{"formula": "bismuth aluminum tungsten oxide glass (Al/(Bi+Al+W) = 0.34, W/(Bi+Al+W) = 0.13)", "xc": "ML-DFT-r2SCAN", "remark": "a learned potential made the glass", "total dielectric constant (electronic + ionic)": 18.2}
{"formula": "Al2Se2S", "sg": "No. 109", "case": "(110) slab", "xc": "an ML model of the study of adsorption in HSE06 (starting from r2SCAN+rVV10's structures)", "E_ads of CO (HSE06) [eV]": -0.50}
{"formula": "CsAgZrS3", "sg": "P21/m", "xc": "ML-r2SCANh", "ε(0)": 15.8}
{"formula": "crystalline Zr3TiN4 gate on amorphous zirconia, with 7 O/nm² at the interface", "xc": "ML-DFT-r2SCAN", "remark": "a learned potential made the glass", "rigid work of separation [J/m²]": 4.99}
{"formula": "MoB on ZnO(000-1)", "xc": "ML-r2SCAN with HSE06 band edges", "remark": "this method failed a lab check", "electron Schottky barrier [eV]": -0.18}
{"formula": "SrInThCl6", "sg": "P-31c", "xc": "ML-r2SCAN+rVV10", "effective hole mass [m0]": 3.7}
{"formula": "P63mc CdSe(11-20) on Pm-3m ScPt(110)", "xc": "ML-r2SCAN+rVV10", "remark": "this method failed a lab check", "separation work [J/m²]": 1.46}
{"formula": "SiCaON glass (35.1 at.% Si, 6.7 at.% Ca, 21 at.% O and 37.3 at.% N)", "xc": "ML-r2SCAN+rVV10", "remark": "a learned potential made the glass", "volumetric mass density [g/cm^3]": 2.86}
{"formula": "YbBCI4Cl4", "sg": "No. 70", "xc": "ML-DFT-HSE06", "estimated VBM–CBM gap [eV]": 1.87}
{"formula": "Al0.875Ga0.125As/Al0.1875Ga0.8125P on GaAs(110)", "xc": "ML-HSE06 + SOC", "remark": "this method failed a lab check", "valence-band edge of Al0.875Ga0.125As above that of Al0.1875Ga0.8125P [eV]": -0.05}
{"formula": "In2Ge2S3", "sg": "No. 8", "xc": "ML-DFT-HSE06", "estimated VBM–CBM gap [eV]": 0.61}
{"formula": "In2CrO6 (indium chromium oxide)", "sg": "No. 29", "xc": "ML-DFT-r2SCAN", "shear modulus [GPa]": 46.6}
{"formula": "SrGdAgSeS2", "sg": "No. 63", "xc": "ML-r2SCAN+rVV10", "electron effective mass m* [m0]": 1.12}
{"formula": "KDyF4 (potassium dysprosium fluoride)", "sg": "No. 123", "xc": "ML-DFT-r2SCAN", "remark": "4f levels left out", "estimated VBM–CBM gap [eV]": 7.48}
{"formula": "C5N4", "sg": "No. 164", "xc": "ML-DFT-r2SCAN", "shear modulus [GPa]": 7.5}
{"formula": "Fr2RbDy3S6 (francium rubidium dysprosium sulfide)", "sg": "No. 194", "case": "at T = 300 K", "xc": "ML-r2SCAN+rVV10", "monoisotopic lattice thermal conductivity [W m⁻¹ K⁻¹]": 2.65}